1. Ca7Al (space group Fm-3m): ML-r2SCAN Poisson ratio (ν) 0.26
2. Ca3Zn2Ge2 (space group C2/m): ML-r2SCAN Poisson ratio (ν) 0.23
3. inverse spinel NiAl2O4 (space group Imma): ML-r2SCAN Poisson ratio (ν) 0.29
4. Ga3In2P3S3 (space group Pmm2): ML-r2SCAN Poisson ratio (ν) 0.27
5. Zn4Cu8Pt6Au (space group Pnma): ML-r2SCAN Poisson ratio (ν) 0.35
6. Hf3MgAl2 (space group P4/mmm): ML-r2SCAN Poisson ratio (ν) 0.27
7. NaBa4Al2B8O18I3 (space group P4_2nm): ML-r2SCAN Poisson ratio (ν) 0.27
8. La7Rh2Te2 (space group Imm2): ML-r2SCAN Poisson ratio (ν) 0.31